Estimates, from a fitted model

ML-estimated refractive index
ClF5, 1.48
Sb0.03As0.97Cl3, 1.83
Fm-3m F6K2Pb, 1.45
P4mm PbZr0.56Ti0.44O3, 2.49
C2221 CdO6Ta2, 2.22
Cs3FeI5, 1.84
C2/c AlS2Tl, 2.47
O2PRb, 1.56
FeO8RbSi3, 1.60
HfHo2O8TiZn, 2.09
B2S8Si2Sr, 2.20
WS0.01Se1.99, 4.02
P-4m2 Ba(PF6)2, 1.32
In6O10Te, 2.13
Al2Co3Ge3O12, 1.92
KGaTiO4, 1.73